Formula	Method	Free energy of segregation to grain boundaries [eV]
La solute in hcp Co at 900 K	ML-r2SCAN	-1.79
F in Cu at 700 K	ML-r2SCAN	-0.92
Ta-doped Ti at 550 K	ML-r2SCAN	-0.21
B-doped Ni at 600 K	ML-r2SCAN	-1.62
Nb in Al at 750 K	ML-r2SCAN	-0.37
C-doped Rh at 650 K	ML-r2SCAN	-0.75
Zr-doped Al at 500 K	ML-r2SCAN	-0.45
Co-doped Pt at 700 K	ML-r2SCAN	0.05
Al-doped Au at 450 K	ML-r2SCAN	-0.28
Sc in Pt at 550 K	ML-r2SCAN	-0.17
Ru in Ni at 400 K	ML-r2SCAN	-0.23
Mg-doped Al at 550 K	ML-r2SCAN	-0.32
Ta-doped Au at 800 K	ML-r2SCAN	-0.15
Y in Ag at 750 K	ML-r2SCAN	-0.38
Pd-doped Ti at 750 K	ML-r2SCAN	-0.32
Be in Cu at 800 K	ML-r2SCAN	-0.40